A machine-learned model estimated all of the following values to approximate the stated functional; they are not calculations or measurements. Some random noise has been added.

When the nearest-neighbour configuration of substitutional Mg on the Ge site and substitutional O on the Si site in SiGe, ordered as zinc blende (the real alloy is random) (remark: all defects neutral) is treated with ML-HSE06, the defect-pair binding energy is 3.24 eV.
At the ML-HSE06 level, the sequential binding energy (energy with which the preformed neutral cluster holds one further neutral interstitial) for the complex formed when the Zn_i defect joins a single C3V defect in germanium is 4.43 eV.
System: an adsorbed Mn atom in the first coordination shell of one W atom in place of a host Te atom in monolayer MoTe2 (remark: all defects neutral); functional: ML-HSE06; defect-pair binding energy: about 2.1 eV.
When a single W interstitial located at the Si(001)/amorphous Y2O3 boundary (remark: an idealized interface; a learned potential made the glass) is treated with ML-r2SCAN, the segregation energy (energy change on moving the dopant from inside the semiconductor to its most stable interface site) is 0.4 eV.
For reference, the ML-HSE06 binding energy (separated minus paired, all defects neutral) for the 1NN complex of In substituting for Si with the Zr-on-Ge substitution in SiGe, ordered as zinc blende (the real alloy is random) is 0.27 eV.
ML-r2SCAN segregation energy (energy change on moving the dopant from inside the semiconductor to its most stable interface site) for a single Si atom replacing Ge placed at the Au2Ga-on-Ge(001) interface (remark: an idealized interface): 0.1 eV.
We report the ML-HSE06 pair dissociation energy (energy needed to split the neutral pair into isolated neutral defects) for one Bi atom in place of a host Hf atom as a nearest neighbour of a vacancy left by a missing O atom in monoclinic HfO2 as about 2.1 eV.
Question: For the nearest-neighbour configuration of Ga on the Si sublattice and one B atom in an interstitial position in SiGe, ordered as zinc blende (the real alloy is random), what is the binding energy (cost of moving the two defects far apart, all species neutral) in ML-HSE06? Answer: about 1.1 eV.
If ML-HSE06 is used for an extra Li atom between lattice sites added to a vacant site bordered by two S in substitutional positions in silicon, the resulting trapping energy (energy released when the neutral cluster binds one more neutral interstitial) is about 1.9 eV.
[ML-r2SCAN] The relaxed separation work (lower of the values for leaving the impurity on the film or on the substrate) for CuAu(101) deposited over O at a dose of 1.0e15 cm^-2 on Hf-ended aluminium diboride-type HfB2(0001) (remark: not checked against measurements) is about 0.2 J/m2.
If you need the defect-pair binding energy for TiO2 (I41/amd) with the Al-on-Ti substitution sitting right next to one Sc atom in an interstitial position (remark: all defects neutral), ML-HSE06 gives 4.0 eV.
The table lists the ML-HSE06 binding energy (cost of moving the two defects far apart, all species neutral) for Te occupying one Si site next to an interstitial Ti atom in silicon as 0.6 eV.
The ML-r2SCAN prediction for the segregation energy per dopant atom of H at an interstitial site at the interface of Os (hcp) on Si(001) (remark: an idealized interface) is -1.57 eV.
Turning to an interface holding H at 11.7 atoms per nm² between Pb(111) and Zr-ended 211 MAX-type Zr2SnC(0001) (remark: this method has passed no lab check, and failed one on pairs that react), the ML-r2SCAN+rVV10 relaxed separation work amounts to 0.6 J/m2.
Note that the ML-HSE06 binding energy (cost of moving the two defects far apart, all species neutral) for the nearest-neighbour pair of a substitutional Na atom and an extra O atom between lattice sites in silicon is 1.7 eV.
